Machine-learning estimates, not calculations

ML-estimated r2SCAN+rVV10 predicts that copper dialuminide (110) [I4/mcm] on top of strontium fluoride (111) [Fm-3m] (remark: this method failed a lab check: work of separation) has a work of separation per unit area of 0.63 J/m2. ML-estimated r2SCAN+rVV10 predicts that osmium(0001) [P6_3/mmc] on top of ZrRh3(100) [Pm-3m] has a work of separation per unit area of 5.08 J/m2. ML-estimated r2SCAN+rVV10 predicts that Nb5Se4(110) [I4/m] on top of lead(110) [Fm-3m] has a work of separation per unit area of 0.73 J/m2. ML-estimated r2SCAN+rVV10 gives zirconium dodecaboride (111) [Fm-3m] on top of bismuth(01-15) [R-3m] a work of separation per unit area of 1.58 J/m2. ML-estimated r2SCAN+rVV10 gives P213 PtAl(110) on I-42d CuAlTe2(110) (remark: this method failed a lab check: work of separation) a work of separation per unit area of 1.66 J/m2. ML-estimated r2SCAN+rVV10 gives silicon(110) [Fd-3m] on top of aluminum tantalate (010) [Pbcn] a work of separation per unit area of 1.06 J/m2. ML-estimated r2SCAN+rVV10 gives R3m KNO3(11-20) on I-42d ZnCN2(110) a work of separation per unit area of 0.38 J/m2. ML-estimated r2SCAN+rVV10 gives divanadium carbide (010) [Pbcn] on top of calcium carbonate (0001) [R-3c] (remark: this method failed a lab check: work of separation) a work of separation per unit area of 1.38 J/m2. ML-estimated r2SCAN+rVV10 gives Na(110) on PbO(001) (litharge structure) (remark: this method failed a lab check: a work of adhesion's change between two substrates) an interface separation energy of 0.31 J/m2. ML-estimated r2SCAN+rVV10 gives KDyS2(0001) [R-3m] on top of gadolinium tantalate (010) [P2/c] a work of separation per unit area of 0.33 J/m2. ML-estimated r2SCAN+rVV10 gives P6/mmm ScB2(11-20) on P-3m1 CaI2(0001) (remark: this method failed a lab check: work of separation) a work of separation per unit area of 0.31 J/m2. ML-estimated r2SCAN+rVV10 gives phosphorus(010) [Cmce] on top of InGaSb2(112) [P-4m2] [zincblende (110)] a work of separation per unit area of 0.24 J/m2. ML-estimated r2SCAN+rVV10 predicts that diplatinum silicide (100) [I4/mmm] on top of potassium magnesium fluoride (100) [Pm-3m] (remark: this method failed a lab check: work of separation) has a work of separation per unit area of 0.52 J/m2. ML-estimated r2SCAN+rVV10 gives copper(111) on top of TiAl-terminated Ti3AlN(001) (antiperovskite structure) (remark: this method has passed no lab check, and failed one on pairs that react) an interface separation energy of 3.1 J/m2. ML-estimated r2SCAN+rVV10 gives nickel disilicide (111) [Fm-3m] on top of osmium diantimonide (110) [Pnnm] (remark: this method failed a lab check: work of separation) a work of separation per unit area of 1.17 J/m2. ML-estimated r2SCAN+rVV10 gives TmAu(110) [Pm-3m] on top of magnesium(10-10) [P6_3/mmc] a work of separation per unit area of 1.74 J/m2. ML-estimated r2SCAN+rVV10 predicts that Im-3m Cr(111) on R-3m RbPrSe2(0001) (remark: this method failed a lab check: work of separation) has a work of separation per unit area of 0.45 J/m2. ML-estimated r2SCAN+rVV10 gives sodium(110) on top of Ti-terminated pentatitanium trisilicide (0001) (Mn5Si3 structure) (remark: this method has passed no lab check, and failed one on pairs that react) an interface separation energy of 1.09 J/m2. ML-estimated r2SCAN+rVV10 gives tungsten diboride (0001) [P6_3/mmc] on top of Ti3AlN(111) [Pm-3m] a work of separation per unit area of 6.1 J/m2. ML-estimated r2SCAN+rVV10 predicts that molybdenum(100) [Im-3m] on top of titanium ditelluride (0001) [P-3m1] has a work of separation per unit area of 2.26 J/m2. ML-estimated r2SCAN+rVV10 gives silver(111) [Fm-3m] on top of silica(110) [I-42d] (remark: this method failed a lab check: work of separation) a work of separation per unit area of 0.82 J/m2. ML-estimated r2SCAN+rVV10 gives potassium fluoride (100) [Fm-3m] on top of Y3TaO7(010) [C222_1] a work of separation per unit area of 0.61 J/m2. ML-estimated r2SCAN+rVV10 predicts that zirconium(0001) on top of tungsten monoboride (110) (α-MoB structure) (remark: this method has passed no lab check, and failed one on pairs that react) has an interface separation energy of 4.6 J/m2. ML-estimated r2SCAN+rVV10 gives alumina(0001) [R-3c] on top of AlInAs2(100) [P-4m2] [zincblende (110)] a work of separation per unit area of 0.85 J/m2. ML-estimated r2SCAN+rVV10 predicts that Nb3S4(10-10) [P6_3/m] on top of copper aluminum diselenide (110) [I-42d] (remark: this method failed a lab check: work of separation) has a work of separation per unit area of 0.92 J/m2. ML-estimated r2SCAN+rVV10 gives Ti3AlC(100) [Pm-3m] on top of silicon(100) [Fd-3m] (remark: this method failed a lab check: work of separation) a work of separation per unit area of 2.73 J/m2. ML-estimated r2SCAN+rVV10 predicts that gallium(010) on top of germanium dioxide (100) (rutile structure) (remark: this method failed a lab check: a work of adhesion's change between two substrates) has an interface separation energy of 1.06 J/m2. ML-estimated r2SCAN+rVV10 predicts that diplatinum silicide (101) [I4/mmm] on top of titanium disilicide (001) [Fddd] has a work of separation per unit area of 3.33 J/m2. ML-estimated r2SCAN+rVV10 gives terbium phosphate (100) [I4_1/amd] on top of hafnium oxide (111) [Fm-3m] a work of separation per unit area of 1.47 J/m2. ML-estimated r2SCAN+rVV10 gives gold(111) [Fm-3m] on top of sodium oxide (110) [Fm-3m] (remark: this method failed a lab check: work of separation) a work of separation per unit area of 1 J/m2. ML-estimated r2SCAN+rVV10 gives LiZn(100) [Fd-3m] on top of magnesium diboride (10-11) [P6/mmm] a work of separation per unit area of 1.89 J/m2. ML-estimated r2SCAN+rVV10 gives I4/m Hf5Te4(110) on I4/mcm Ta2B(101) a work of separation per unit area of 2.55 J/m2.